- SrNi2SnTeS3 (R3m): ML-r²SCAN+rVV10 and r²SCAN intensity of the strongest IR band 719 km/mol
- MgSe (magnesium selenide) (F-43m, #216): ML-DFT-r2SCAN intensity of the strongest IR band 557 km/mol
- H8O16Pb3Sr9 (Cc, #9): ML-DFT-r2SCAN intensity of the strongest IR band 2981 km/mol
- LiNO3 (lithium nitrate) (R3c, #161): ML-DFT-r2SCAN intensity of the strongest IR band 1495 km/mol
- Fr2GeO6U (P4_2/m, #84): ML-DFT-r2SCAN intensity of the strongest IR band 2270 km/mol
- Lu3CaAlSe7 (lutetium calcium aluminum selenide) (P6_3, #173): ML-r²SCAN and HSE06 intensity of the strongest IR band 754 km/mol
- TcClF3 (Cmm2): ML-r²SCAN+rVV10 and r²SCAN intensity of the strongest IR band 659 km/mol
- ClCoO (Pmmn, #59): ML-r²SCAN+U+rVV10 and HSE06 intensity of the strongest IR band 848 km/mol
- perovskite yttrium scandate: ML-DFT-r2SCAN intensity of the strongest IR band 732 km/mol
- Sr5V16NiO34 (strontium vanadium nickel oxide) (Cmm2, #35): ML-r²SCAN+U and HSE06 intensity of the strongest IR band 4846 km/mol
- TlNiIrCl6 (thallium nickel iridium chloride) (P312, #149): ML-r²SCAN+U+rVV10 and HSE06 intensity of the strongest IR band 354 km/mol
- CaCu3O4 (calcium copper oxide) (Cmmm, #65): ML-r²SCAN+U and HSE06 intensity of the strongest IR band 1543 km/mol